## hafnium disulfide monolayer contacted by Td-WTe₂
ML-r²SCAN+rVV10 with HSE06 band edges results
remark: this method failed a lab check
electron barrier: 0.2 eV

## α-In₂Se₃ monolayer (octahedral indium down) contacted by vanadium disulfide
ML-r²SCAN+rVV10 with HSE06 band edges results
remark: this method failed a lab check
electron barrier: 0.2 eV

## tin monoxide monolayer contacted by zinc (0001)
ML-r²SCAN+rVV10 with HSE06 band edges results
remark: this method failed a lab check
electron barrier: 1.6 eV

## molybdenum ditelluride monolayer contacted by Ti₂CCl₂
ML-r²SCAN+rVV10 with HSE06 band edges results
remark: this method failed a lab check
electron barrier: 1.0 eV

## monolayer MoSi2N4 on CoSi2(111)
ML-r²SCAN+rVV10 with HSE06 band edges results
remark: this method failed a lab check
electron barrier: 1.3 eV

## zirconium nitride chloride monolayer contacted by tin (101)
ML-r²SCAN+rVV10 with HSE06 band edges results
remark: this method failed a lab check
electron barrier: 0.2 eV

## monolayer PdSe2 on NiAl(110)
ML-r²SCAN+rVV10 with HSE06 band edges results
remark: this method failed a lab check
electron barrier: 1.0 eV

## WSi₂N₄ monolayer contacted by titanium ditelluride
ML-r²SCAN+rVV10 with HSE06 band edges results
remark: this method failed a lab check
electron barrier: 2.0 eV

## tungsten disulfide monolayer contacted by thallium (101̄0)
ML-r²SCAN+rVV10 with HSE06 band edges results
remark: this method failed a lab check
electron barrier: 0.3 eV

## bismuth oxybromide monolayer contacted by zirconium ditelluride
ML-r²SCAN+rVV10 with HSE06 band edges results
remark: this method failed a lab check
electron barrier: 0.1 eV

## MoSSe monolayer (S side down) contacted by gallium (010)
ML-r²SCAN+rVV10 with HSE06 band edges results
remark: this method failed a lab check
electron barrier: 0.4 eV

## gallium(II) sulfide monolayer contacted by arsenic (0001)
ML-r²SCAN+rVV10 with HSE06 band edges results
remark: this method failed a lab check
electron barrier: 0.8 eV

## zirconium triselenide monolayer contacted by antimony (011̄2)
ML-r²SCAN+rVV10 with HSE06 band edges results
remark: this method failed a lab check
electron barrier: 0.4 eV

## monolayer BiOBr on As(0001)
ML-r²SCAN+rVV10 with HSE06 band edges results
remark: this method failed a lab check
electron barrier: -0.1 eV

## monolayer WSSe (Se side down) on Ru(10-11)
ML-r²SCAN+rVV10 with HSE06 band edges results
remark: this method failed a lab check
electron barrier: 1.0 eV

## α-In₂Se₃ monolayer (octahedral indium down) contacted by magnesium (0001)
ML-r²SCAN+rVV10 with HSE06 band edges results
remark: this method failed a lab check
electron barrier: -0.3 eV